Approximate values from a learned model for known or invented materials (not first-principles results):

Calculations on a dilute Al solute in Bi in R-3m with ML-r2SCAN+rVV10 yield a heat of solution from its element of 0.83 eV.
With ML-r2SCAN meta-GGA, we obtain for a dilute Bi solute in Ir in Fm-3m a heat of solution from its element of 2.98 eV.